Machine-learning estimates, not calculations

With ML-estimated HSE06, we obtain for scandium substituting for gallium beside an aluminum atom occupying a gallium site in β-Ga2O3 a stabilization energy of the pair in Al_Ga(0) + Sc_Ga(0) → Al_Ga–Sc_Ga(0) of 0.02 eV. With estimated HSE06, we obtain for Li on the B sublattice with the N monovacancy as its nearest neighbour in h-BN (P63/mmc) an equilibrium binding energy at the conduction band's bottom of 1.87 eV. With surrogate HSE06, we obtain for the first-neighbour pair formed by the V_O defect and the Mn_i defect in o-HfO2 (Pca21) a pair binding energy for a Fermi level at the conduction band's bottom of 0.71 eV. Calculations on Mg on O's site next to interstitial Ni in rock-salt MgO with estimated HSE06 yield a E_B (neutral) of 1.84 eV. Calculations on a Cd atom occupying a Ge site beside Al replacing a Ge atom in rutile GeO2 with estimated HSE06 yield a binding energy, neutral complex from neutral partners of 0.76 eV. With ML-HSE06, we obtain for a beryllium atom occupying a hafnium site next to an Y_Zr substitution in Hf0.5Zr0.5O2 in hafnia's polar orthorhombic form, with Hf and Zr in alternate (001) planes a binding energy (positive if they attract) (between neutral defects) of 1.49 eV. With ML-estimated HSE06, we obtain for Be occupying one In site paired with As substituting for O at nearest-neighbour distance in bixbyite In2O3 a reaction energy gain for As_O(+3) + Be_In(-1) → As_O–Be_In(+2) of 3.18 eV. Calculations on a complex of a single As atom replacing N and Hf occupying one Ga site at nearest-neighbour separation in wurtzite GaN (P63mc) with surrogate HSE06 yield a binding energy for all-neutral constituents of -0.17 eV.